Please note that all values here are machine-learned estimates of the indicated method's results, not actual calculations or measurements. Some random noise has been added.

The ML-r2SCAN functional places the interfacial segregation energy (energy at the preferred interface site, taking the semiconductor interior as zero) for a single N interstitial at the boundary between Ge(111) and a film of Bi (remark: an idealized interface) at -0.29 eV.
[ML-r2SCAN] The interfacial dopant segregation energy for an extra F atom between lattice sites at the interface of Si(111) with an overlayer of IrGe (remark: an idealized interface) is -1.2 eV.
For the Nb interstitial in the interfacial region of NiSi/SiGe(110) (remark: an idealized interface), we find the ML-r2SCAN segregation energy (energy change on moving the dopant from inside the semiconductor to its most stable interface site) to be -1.5 eV.
With the ML-HSE06 functional, the pairing energy for neutral defects (positive means attraction) for S on O's site next to interstitial Zn in α-Al2O3 (R-3c) works out to -0.3 eV.
Q: What is the ML-HSE06 E_bind (isolated defects minus complex) for neutral pair from neutral constituents for Cd on Ca's site next to interstitial Mn in CaF2 (Fm-3m)? A: 1.33 eV.
